Neural-network predictions (not first-principles results):

[ML-r2SCAN] orthorhombic Nb3VGa3Pd (space group Pca21): interband ε2 (1.5 eV) = 31.8
[ML-r2SCAN] triclinic Ca4C3Se (space group P1): resistivity times mean free path along best axis = 58.2 ×10⁻¹⁶ Ω m²
[ML-r²SCAN+rVV10 shifted to the HSE06 gap] monoclinic YBeCl5 (space group C2/c): onset of direct absorption at 1 per μm = 5.95 eV
[ML-r2SCAN] hexagonal Ca3PtCu2In3 (space group P-62m): volume = 22.1 Å³/atom
[ML-r2SCAN] AgCd2BiS4 (space group I-42m): mean longitudinal polar phonon = 28.4 meV
[ML-r2SCAN] Ir2Pd4Ge (space group P4/mmm): interband ε2 (1 eV) = 53.8
[ML-r2SCAN] cubic La6Mg2N (space group Fm-3m): interband ε2 (1 eV) = 35.3
[ML-r²SCAN+rVV10] P63/mmc Sm(0001) on P63/mmc Ta2AlC(0001): shortest distance across = 2.98 Å
[ML-r²SCAN+rVV10] Pnma BaCu2S2(100) on P21/m Zn3Mo2O9(001): interface dipole = -0.34 eV
[ML-r2SCAN] trigonal Hf4CuPdRh2 (space group P-3m1): daylight through a 10 nm film = 39.6 %
[ML-r²SCAN shifted to the HSE06 gap] K4ClV3O12 (space group Im-3m): direct absorption at 589 nm = 0.0 per μm
[ML-r2SCAN] orthorhombic ordered Y4Si4.5Sn1.5PdS3 (space group Cmcm): Young's modulus = 134 GPa